# Output of a DFT surrogate for real and hypothetical materials (not first-principles results)

With ML-r²SCAN, we obtain for the GdMg3Pt9 (021) surface [C2/m] a DFT-r2SCAN adsorption energy of atomic fluorine of -1.49 eV. Calculations on the (041) surface of Ti2NiN [Cmcm] with ML-RPBE yield a RPBE adsorption energy of OH of -1.55 eV. With ML-BEEF-vdW, on RPBE's structures, we obtain for the (0001) surface of MnS [P63/mmc] a H adsorption energy (BEEF-vdW) of 0.68 eV. With an ML model of the study of adsorption in HSE06 (starting from r2SCAN's structures), we obtain for the (0001) surface of Hf4C3N [R-3m] a ΔE_F* (HSE06) of -2.58 eV. Calculations on the Ti3FeC4 (111) surface [Cmmm] with ML-RPBE yield a RPBE-calculated hydrogen adsorption energy ΔE_H* of -0.49 eV. Calculations on the Ta5As4 (110) surface [I4/m] with an ML model of the study of adsorption in HSE06+D4 (starting from r2SCAN's structures) yield a S adsorption energy (HSE06+D4) of -1.42 eV. Calculations on the (110) surface of LaFe2As2 [I4/mmm] with ML-r²SCAN yield a DFT-r2SCAN adsorption energy of atomic sulfur of -1.67 eV. Calculations on the Rh8Si (211) surface [I4/mmm] with ML-r²SCAN yield a r2SCAN Ead(OOH) of 3.00 eV.